Rough figures, taken from calculations and perturbed at random

{"formula": "wurtzite GaN", "sg": "P63mc", "case": "As on N's site next to a vacancy of N", "xc": "approximate HSE06", "E_b (neutral pair from neutral constituents, > 0 is attractive) [eV]": 1.11}
{"formula": "carbon (C)", "sg": "Fd-3m", "case": "complex formed by a phosphorus substitutional and an arsenic substitutional (P_C–As_C)", "xc": "approximate HSE06", "remark": "As_C–P_C(-2) has rearranged away from the named sites; the host may rearrange around As_C–P_C(-2)", "E_b (E_F at the CBM, > 0 is attractive) [eV]": 3.11}
{"formula": "bixbyite indium oxide", "sg": "Ia-3", "case": "complex formed by fluorine at an interstitial site and a magnesium substitutional on indium (F_i–Mg_In)", "xc": "approximate HSE06", "remark": "Mg_In–F_i can rearrange into a lower defect; F_i can rearrange into a lower defect", "E_b (Mg_In[−1] + F_i[−1] → (Mg_In-F_i)[−2], > 0 is attractive) [eV]": 0}
{"formula": "A-type lanthanum oxide", "case": "complex formed by a lanthanum vacancy defect and a zirconium substitutional on lanthanum (Vac_La–Zr_La)", "xc": "approximate HSE06", "remark": "the host may rearrange around Zr_La–v_La(0); a level of Zr_La(0) may be missing; the host may rearrange around v_La(0)", "E_b (neutral pair from neutral constituents, > 0 is attractive) [eV]": 4.43}
{"formula": "wurtzite aluminum nitride", "sg": "P63mc", "case": "complex formed by an aluminum vacancy defect and a zinc substitutional on aluminum (Vac_Al–Zn_Al)", "xc": "approximate HSE06", "remark": "Zn_Al–v_Al(+1) can rearrange into a lower defect; Zn_Al–v_Al can rearrange into a lower defect; v_Al can rearrange into a lower defect", "E_b (Zn_Al[0] + Vac_Al[+1] → (Zn_Al-Vac_Al)[+1], > 0 is attractive) [eV]": -0.26}
{"formula": "4H-silicon carbide", "case": "complex formed by a carbon-on-silicon antisite and an arsenic substitutional on silicon (C_Si–As_Si)", "xc": "approximate HSE06", "E_b (neutral pair from neutral constituents, > 0 is attractive) [eV]": -0.05}
{"formula": "β-Ga2O3", "sg": "C2/m", "case": "In on Ga's site next to N on O's site", "xc": "approximate HSE06", "E_b (In_Ga[0] + N_O[0] → (In_Ga-N_O)[0], > 0 is attractive) [eV]": -0.18}
{"formula": "h-boron nitride", "case": "complex formed by a silicon substitutional on boron and an aluminum substitutional on boron (Si_B–Al_B)", "xc": "approximate HSE06", "E_b (Al_B[0] + Si_B[+1] → (Al_B-Si_B)[+1], > 0 is attractive) [eV]": -0.27}
{"formula": "2H-WSe2", "sg": "P63/mmc", "case": "N on Se's site next to Re on W's site", "xc": "approximate HSE06", "remark": "the donor level of Re_W is probably too deep", "E_b (neutral pair from neutral constituents, > 0 is attractive) [eV]": 1.67}
{"formula": "sphalerite (zinc sulfide)", "case": "complex formed by a zinc vacancy defect and a sulfur vacancy defect (Vac_Zn–Vac_S)", "xc": "approximate HSE06", "remark": "the host may rearrange around v_S–v_Zn(+2)", "E_b (Vac_S[+2] + Vac_Zn[0] → (Vac_S-Vac_Zn)[+2], > 0 is attractive) [eV]": 0.95}
{"formula": "θ-Al2O3", "sg": "C2/m", "case": "N on O's site next to interstitial H", "xc": "approximate HSE06", "E_b (E_F at midgap, > 0 is attractive) [eV]": 2.04}
{"formula": "rutile tin dioxide", "sg": "P42/mnm", "case": "complex formed by a zinc substitutional on tin and a zinc substitutional on tin (Zn_Sn–Zn_Sn)", "xc": "approximate HSE06", "remark": "the host may rearrange around Zn_Sn–Zn_Sn(0)", "E_b (Zn_Sn[0] + Zn_Sn[0] → (Zn_Sn-Zn_Sn)[0], > 0 is attractive) [eV]": 2.15}
{"formula": "ordered Hf0.5Zr0.5O2", "sg": "Pc", "case": "complex formed by a titanium substitutional on hafnium and an aluminum substitutional on hafnium (Ti_Hf–Al_Hf), an ordered alloy", "xc": "approximate HSE06", "remark": "Al_Hf–Ti_Hf can rearrange into a lower defect", "E_b (Al_Hf[−1] + Ti_Hf[−2] → (Al_Hf-Ti_Hf)[−3], > 0 is attractive) [eV]": -0.25}
{"formula": "c-silicon", "case": "complex formed by sodium at an interstitial site and a germanium substitutional (Na_i–Ge_Si)", "xc": "approximate HSE06", "E_b (neutral pair from neutral constituents, > 0 is attractive) [eV]": -0.6}
{"formula": "monoclinic zirconia", "sg": "P21/c", "case": "complex formed by a scandium substitutional on zirconium and a nitrogen substitutional on oxygen (Sc_Zr–N_O)", "xc": "approximate HSE06", "E_b (N_O[−1] + Sc_Zr[−1] → (N_O-Sc_Zr)[−2], > 0 is attractive) [eV]": -0.18}
{"formula": "monoclinic HfO2", "sg": "P21/c", "case": "C on O's site next to Ca on Hf's site", "xc": "approximate HSE06", "E_b (C_O[−1] + Ca_Hf[−2] → (C_O-Ca_Hf)[−3], > 0 is attractive) [eV]": -0.3}
{"formula": "zinc-blende aluminum arsenide", "case": "complex formed by a silicon substitutional on aluminum and an oxygen substitutional on arsenic (Si_Al–O_As)", "xc": "approximate HSE06", "E_b (neutral pair from neutral constituents, > 0 is attractive) [eV]": 1.71}
{"formula": "hafnon (hafnium silicate)", "case": "complex formed by a silicon vacancy defect and a titanium substitutional on hafnium (Vac_Si–Ti_Hf)", "xc": "approximate HSE06", "remark": "Ti_Hf–v_Si can rearrange into a lower defect; v_Si can rearrange into a lower defect", "E_b (Ti_Hf[0] + Vac_Si[−1] → (Ti_Hf-Vac_Si)[−1], > 0 is attractive) [eV]": 0.42}
{"formula": "IGZO (InGaZnO4)", "sg": "P2/m", "case": "complex formed by a zinc-on-gallium antisite and a silicon substitutional on gallium (Zn_Ga–Si_Ga), an ordered alloy", "xc": "approximate HSE06", "E_b (neutral pair from neutral constituents, > 0 is attractive) [eV]": 2.4}
{"formula": "diamond-cubic germanium", "sg": "Fd-3m", "case": "complex formed by a carbon substitutional and an arsenic substitutional (C_Ge–As_Ge)", "xc": "approximate HSE06", "E_b (E_F at the CBM, > 0 is attractive) [eV]": 0.11}
{"formula": "tungstenite (tungsten disulfide)", "sg": "P63/mmc", "case": "complex formed by a sulfur vacancy defect and a niobium substitutional on tungsten (Vac_S–Nb_W)", "xc": "approximate HSE06", "E_b (E_F at the VBM, > 0 is attractive) [eV]": -0.04}
{"formula": "zinc-blende gallium phosphide", "sg": "F-43m", "case": "complex formed by hydrogen at an interstitial site and a nitrogen substitutional on phosphorus (H_i–N_P)", "xc": "approximate HSE06", "E_b (N_P[0] + H_i[−1] → (N_P-H_i)[−1], > 0 is attractive) [eV]": 0.83}
{"formula": "beta-silicon nitride", "case": "complex formed by hydrogen at an interstitial site and a silicon vacancy defect (H_i–Vac_Si)", "xc": "approximate HSE06", "remark": "the host may rearrange around v_Si–H_i(0); v_Si can rearrange into a lower defect", "E_b (Vac_Si[−1] + H_i[+1] → (Vac_Si-H_i)[0], > 0 is attractive) [eV]": 2.23}
{"formula": "wurtzite zinc oxide", "sg": "P63mc", "case": "complex formed by an indium substitutional on zinc and a copper substitutional on zinc (In_Zn–Cu_Zn)", "xc": "approximate HSE06", "E_b (E_F at midgap, > 0 is attractive) [eV]": 0.02}
{"formula": "zinc-blende InP", "sg": "F-43m", "case": "P on In's site next to Sn on In's site", "xc": "approximate HSE06", "E_b (P_In[+1] + Sn_In[+1] → (P_In-Sn_In)[+2], > 0 is attractive) [eV]": 0.24}
{"formula": "CuAu-type In0.5Ga0.5As", "case": "complex formed by a tellurium substitutional on arsenic and a silicon substitutional on indium (Te_As–Si_In), an ordered alloy", "xc": "approximate HSE06", "E_b (E_F at the CBM, > 0 is attractive) [eV]": -0.18}
{"formula": "2H-MoS2", "sg": "P63/mmc", "case": "P on S's site next to a vacancy of S", "xc": "approximate HSE06", "E_b (P_S[−1] + Vac_S[0] + h⁺ → (P_S-Vac_S)[0], > 0 is attractive) [eV]": 0.35}
{"formula": "low quartz (silica)", "case": "complex formed by a sulfur substitutional on oxygen and a gallium substitutional on silicon (S_O–Ga_Si)", "xc": "approximate HSE06", "E_b (Ga_Si[−1] + S_O[0] → (Ga_Si-S_O)[−1], > 0 is attractive) [eV]": 0.85}
{"formula": "zinc-blende SiGe", "sg": "F-43m", "case": "As on Si's site next to P on Ge's site, an ordered alloy", "xc": "approximate HSE06", "remark": "As_Si–P_Ge can rearrange into a lower defect", "E_b (As_Si[+1] + P_Ge[+1] + e⁻ → (As_Si-P_Ge)[+1], > 0 is attractive) [eV]": -0.16}
{"formula": "cubic Sc2O3", "sg": "Ia-3", "case": "N on O's site next to a vacancy of O", "xc": "approximate HSE06", "E_b (E_F at the CBM, > 0 is attractive) [eV]": -0.08}